Neural-network predictions:

With ML-DFT (r2SCAN), we obtain for S in dilute solid solution in fcc Rh an enthalpy of solution from the pure element of 1.1 eV. Calculations on rhombohedral TbHf₂Co₉ (R3̄m, no. 166) with ML-DFT (r2SCAN) yield a plasma energy ħω_p of 2.8 eV. Calculations on single-layer WS₂ covered by a-MgTiO₃ with ML-r²SCAN with hybrid band edges (remark: a learned potential made the glass; this method failed a lab check) yield an electron tunneling barrier of 1.4 eV. Calculations on a missing Cd atom in tetragonal ordered Hg₀.₅Cd₀.₅Te (P4̄m2, no. 115) with ML-hybrid DFT (HSE06) (remark: further charges may be stable) yield a (0/-) acceptor level above the valence band of 0.2 eV. Calculations on InP/Si0.4375Ge0.5625 on In0.1875Ga0.8125P(001) with ML-HSE06 + SOC (remark: this method failed a lab check) yield a conduction band lineup (Si₀.₄₃₇₅Ge₀.₅₆₂₅ measured from InP) of 0.1 eV. Calculations on triclinic C₂₆H₈F₂La₄Se₄ (P1̄, no. 2) with ML-r²SCAN+rVV10 yield a hole mass of 1.1 mₑ. With ML-r²SCAN+rVV10, we obtain for Os(0001) on InTaO4(−111) (wolframite structure) (remark: this method failed a lab check) a work of separation W_sep of 1.7 J m⁻². Calculations on glassy Sn–Zn–Hf–O (24.3 at.% Sn, 8.7 at.% Zn, 3.3 at.% Hf and 63.8 at.% O) with ML-r²SCAN with HSE06's shift (remark: a learned potential made the glass; this method failed a lab check) yield an estimated Tauc gap energy ET of 2.5 eV.